Estimates, from a fitted model

compound | ML-estimated fundamental band gap [eV]
TeS | 1.38
Na$_3$SI$_{0.3}$Br$_{0.7}$ | 3.27
CaIn$_2$Te$_4$ | 1.20
Ca$_{2.4}$La$_{1.6}$Bi$_3$ | 0.09
Na0.1K0.9InSe2 | 2.60
K$_2$Re$_{0.96}$Mn$_{0.04}$Cl$_6$ | 2.16
CsTbSe$_2$ (R-3m) | 2.94
SiV$_4$S$_8$ | 0.47
Rb$_2$H$_4$Yb$_2$SN$_2$O$_6$ | 3.02
zinc tetraphosphide | 1.12
NiB$_2$S$_4$ | 1.56
Zr2.86N3.67O0.33 | 2.08
Tl0.03Ti0.97O2 | 3.18
Na0.52K0.48PSe2 (Cc) | 2.10
Ge$_{0.19}$Si$_{0.76}$S | 2.04
Ag$_{1.05}$Na$_{0.95}$MoO$_4$ | 3.36